# Approximate values from a learned model for materials that may not exist (not simulated directly)

Compound; Space group; System; Theory; Remark; Formation energy with Fermi level at valence band top (charge -1) [eV]
LaPS₃; Pna2₁, no. 33; Zr on the La site, at the defect's most favorable μ limit; ML-r²SCAN+rVV10 with HSE06 band edges; further charges may be stable; 3.66
WSe2; P63/mmc; F on Se's site, in the growth that favours it most; ML-r²SCAN+rVV10 with HSE06 band edges; further charges may be stable; 3.34
arsenic pentoxide; Pmmn, no. 59; Cl on the O site, at the defect's most favorable μ limit; ML-r²SCAN+rVV10 with HSE06 band edges; further charges may be stable; 5.59
Ca₂HfO₄; Pbam, no. 55; Al on the Hf site, at the defect's most favorable μ limit; ML-r²SCAN with HSE06 band edges; further charges may be stable; 3.40
EuTaO4; P2/c; interstitial Eu, in the growth that favours it most; ML-r²SCAN with HSE06 band edges; further charges may be stable; 7.62
In₂GeSe; I-42d, no. 122; vacancy on the Se sublattice, at the defect's most favorable μ limit; ML-r²SCAN+rVV10 with HSE06 band edges; further charges may be stable; 2.35
orthorhombic barium disilicate; -; Cl on the O site, at the defect's most favorable μ limit; ML-r²SCAN with HSE06 band edges; further charges may be stable; 7.55
ordered CdGe₀.₅Sn₀.₅P₂; I-4, no. 82; In on the Sn site, at the defect's most favorable μ limit; ML-r²SCAN with HSE06 band edges; further charges may be stable; 0.98
orthorhombic indium molybdate; -; N on the O site, at the defect's most favorable μ limit; ML-r²SCAN with HSE06 band edges; further charges may be stable; 6.15
BaAs₂; Pc, no. 7; C on the As site, at the defect's most favorable μ limit; ML-r²SCAN+rVV10 with HSE06 band edges; further charges may be stable; 3.54
Ag₂AlBS₄; I-4, no. 82; vacancy on the Ag sublattice, at the defect's most favorable μ limit; ML-r²SCAN with HSE06 band edges; further charges may be stable; 1.29
BeGeSbP; Cc, no. 9; H interstitial defect, at the defect's most favorable μ limit; ML-r²SCAN with HSE06 band edges; further charges may be stable; 2.62
LiAlGe; F-43m, no. 216; Fe on the Ge site, at the defect's most favorable μ limit; ML-r²SCAN with HSE06 band edges; further charges may be stable; 1.70
niobium iron antimonide half-Heusler; -; Mg on the Sb site, at the defect's most favorable μ limit; ML-r²SCAN with HSE06 band edges; further charges may be stable; 2.79
pseudobrookite-type Ga₂TiO₅; -; H interstitial defect, at the defect's most favorable μ limit; ML-r²SCAN with HSE06 band edges; further charges may be stable; 6.05
barium orthogermanate; P2₁/c, no. 14; Cl on the O site, at the defect's most favorable μ limit; ML-r²SCAN with HSE06 band edges; further charges may be stable; 6.79
ordered NaCd₀.₅Zn₁.₅GaS₄; P1, no. 1; P on the S site, at the defect's most favorable μ limit; ML-r²SCAN with HSE06 band edges; further charges may be stable; 2.81
Sr₂MoO₄(TeO₃)₂; P2₁/c, no. 14; O interstitial, at the defect's most favorable μ limit; ML-r²SCAN+rVV10 with HSE06 band edges; further charges may be stable; 4.89
Hg3CdS4; Pmn21; W on S's site, in the growth that favours it most; ML-r²SCAN+rVV10 with HSE06 band edges; further charges may be stable; 6.17
CuMg₂GaSe₄; I-42m, no. 121; C on the Se site, at the defect's most favorable μ limit; ML-r²SCAN with HSE06 band edges; further charges may be stable; 4.99
ordered Cd₀.₈Zn₀.₂Te; R3m, no. 160; Li on the Zn site, at the defect's most favorable μ limit; ML-r²SCAN+rVV10 with HSE06 band edges; further charges may be stable; 0.74
Ba₂SrTeO₆; R-3, no. 148; H interstitial defect, at the defect's most favorable μ limit; ML-r²SCAN with HSE06 band edges; further charges may be stable; 6.20
Al2GeSe; I-42d; Mg on Al's site, in the growth that favours it most; ML-r²SCAN with HSE06 band edges; further charges may be stable; 2.30
BeP2; C2221; P vacancy, in the growth that favours it most; ML-r²SCAN with HSE06 band edges; further charges may be stable; 4.01
zinc telluride; P6₃mc, no. 186; Al on the Zn site, at the defect's most favorable μ limit; ML-r²SCAN+rVV10 with HSE06 band edges; further charges may be stable; 3.47
melilite-type Ba₂ZnGe₂O₇; -; Co on the Zn site, at the defect's most favorable μ limit; ML-r²SCAN with HSE06 band edges; further charges may be stable; 5.02
melilite-type Sr₂MgGe₂O₇; -; N on the O site, at the defect's most favorable μ limit; ML-r²SCAN with HSE06 band edges; further charges may be stable; 5.38
Tb₃AsO₇; Pmmn, no. 59; C on the As site, at the defect's most favorable μ limit; ML-r²SCAN+rVV10 with HSE06 band edges; further charges may be stable; 4.17
silicon; Fd-3m, no. 227; H interstitial defect, at the defect's most favorable μ limit; ML-r²SCAN with HSE06 band edges; further charges may be stable; 3.21
wakefieldite (yttrium orthovanadate); -; H interstitial defect, at the defect's most favorable μ limit; ML-r²SCAN with HSE06 band edges; further charges may be stable; 6.23
ordered AgInSe₁.₅S₀.₅; C2, no. 5; F on the Se site, at the defect's most favorable μ limit; ML-r²SCAN+rVV10 with HSE06 band edges; further charges may be stable; 2.84
molybdenum trioxide; Pna2₁, no. 33; N on the O site, at the defect's most favorable μ limit; ML-r²SCAN with HSE06 band edges; further charges may be stable; 5.88